# Predictions of a model fitted to DFT (not simulated directly)

When the (10-10) surface of Sc3AlSn3SbPd8 in P6322 is calculated with ML-r²SCAN, the CO adsorption energy using the regularized-restored SCAN (r²SCAN) functional is -1.28 eV.

We ran ML-r2SCAN+rVV10 with HSE06 band edges on Pnma LaGaO3(110) on R-3m NiCl2(0001) and found that its valence-band edge of LaGaO3 above that of NiCl2 is 1.11 eV.

We ran ML-r²SCAN on a-HfO2 with a Sn3Pd metal gate (remark: a learned potential made the glass; this method failed a lab check) and found that its EWF is 4.30 eV.

When Im-3m Mo(100) on Fm-3m NaBr(100) is calculated with ML-r2SCAN+rVV10 with HSE06 band edges (remark: this method failed a lab check), the Schottky barrier Φn is 0.72 eV.